# Estimates from a network trained on simulations for known or invented materials

Q: What does ML-r2SCAN+U shifted to the HSE06 gap give for TaNb2MoO6 [R3, no. 146]?
A: The ordinary index n_o at 589 nm (E ⊥ c) is 3.59.

Q: What does ML-r2SCAN meta-GGA give for Ca3Y3PtRh3 [Pnnn, no. 48]?
A: The real part of the dielectric constant at a wavelength of 633 nm is -3.1.

Q: What does ML-r2SCAN with HSE06 band edges give for substitutional erbium on the mercury site in ordered Hg0.5Zn0.5S [P-4m2, no. 115] (at the allowed chemical potentials that minimize its formation energy) (remark: further charges may be stable)?
A: The formation energy E_f of the defect with charge 0 for a Fermi level at the top of the valence band is 1.47 eV.

Task: estimate the ML-r2SCAN meta-GGA result for Sr2SmGa2Au2 [F-43m, no. 216].
Answer: longitudinal sound velocity 3.14 km/s